ML-DFT-r2SCAN predicts that Cs2Cu2TiS4 (space group P42/mcm) (at 300 K) has a κ_lat without phonon-isotope scattering of 1.9 W m⁻¹ K⁻¹.
ML-DFT-r2SCAN gives Ba2GdScO5 (space group Imma) a mean κ_lat at 300 K with no phonon–isotope scattering (r2SCAN phonon BTE) of 2.1 W m⁻¹ K⁻¹.
ML-DFT-r2SCAN predicts that Sr2K9I12Br (space group P-4m2, tetragonal) (at 300 kelvin) has a κ_lat without phonon-isotope scattering of 0.5 W m⁻¹ K⁻¹.
ML-r2SCAN+rVV10 predicts that MgCs4AsSb (space group C2, monoclinic) (temperature: 300) has a mean κ_lat at 300 K with no phonon–isotope scattering (r2SCAN phonon BTE) of 0.4 W m⁻¹ K⁻¹.